However they are worded, all statements below give machine-learned estimates of the named method's results, not calculations or measurements. Some random noise has been added.

With exchange and correlation described by surrogate HSE06, the incremental interstitial binding energy for S at an interstitial site added to a cluster of two Be substituted next to a vacancy in germanium (remark: all defects neutral) is 5.3 eV.
This section concerns the Cr(110)/baddeleyite-type ZrO2(111) stack with 12.1 atoms/nm² of Mg between the layers (remark: not checked against measurements), whose relaxed separation energy per unit area in surrogate r2SCAN is 1.4 J/m².
Based on surrogate r2SCAN, the work of separation (relaxed, with the impurity staying on whichever surface gives the lower energy) for an overlayer of Tl(0001) on Ga2O3(100) (β-gallia structure) with F at a coverage of 1.14 ML at the buried interface (remark: not checked against measurements) is estimated at about 0.5 J/m2.
With exchange and correlation described by surrogate HSE06, the pair stabilization energy (energy saved by combining two neutral defects into a neutral complex) for H substituting for Si next to a single Ga atom replacing Ge in SiGe (F-43m) is 0.7 eV.
Property: overall binding energy; system: a monovacancy with two In and two B substituted in its first shell in Si (Fd-3m) (remark: all defects neutral); surrogate HSE06 value: 4.53 eV.
The table lists the surrogate r2SCAN segregation energy (energy change on moving the dopant from inside the semiconductor to its most stable interface site) for an interstitial W atom sitting between the NiSb (NiAs type) film and the Ge(001) surface (remark: an idealized interface) as -3.0 eV.
The relaxed work of separation (cost per unit area of detaching the film, with the impurity on the more favourable face) that surrogate r2SCAN assigns to an interface holding C impurities at 9.9e14 cm⁻² between Tl(0001) and ZrC(001) (rock salt structure) (remark: not checked against measurements) is about 0.3 J/m².
For a vacancy whose nearest neighbours include three As in Si with an extra vanadium atom between lattice sites attached, the incremental binding energy (separate cluster and interstitial minus the combined complex, all neutral) at the surrogate HSE06 level of theory is 2.3 eV.
Surrogate r2SCAN bulk-to-interface transfer energy (dopant energy at the best interface site minus that in the semiconductor) for interstitial C at the boundary between Si(001) and a film of Lu (remark: an idealized interface): -1.9 eV.
Checked the surrogate r2SCAN relaxed separation energy per unit area for an interface holding a sheet density of 2.3e14 S atoms per cm² between W(110) and RhSi(001) (FeSi structure) (remark: not checked against measurements) and got 2.0 J/m².
Property: energy of segregation (dopant at the optimal interface site minus dopant in the semiconductor); system: P occupying one Si site at the Si(001) face beneath a layer of Rh2Sb (remark: an idealized interface); surrogate r2SCAN value: about -0.59 eV.
Going by surrogate HSE06, the pair binding energy for a defect pair in SiGe, ordered as zinc blende (the real alloy is random) with Au at a site normally held by Si next to the Cu-on-Si substitution (remark: all defects neutral) should be 0.8 eV.
If surrogate HSE06 is used for Ru at an interstitial site adjacent to the Ru interstitial in polar orthorhombic HfO2, the resulting defect binding energy (pair and separate parts all uncharged, positive means bound) is 0.1 eV.
The table lists the surrogate r2SCAN dopant segregation energy (best interface site relative to the semiconductor interior, negative if the interface is preferred) for an interstitial Na atom in the interfacial region of Re (hcp)/Si(110) (remark: an idealized interface) as -2.0 eV.
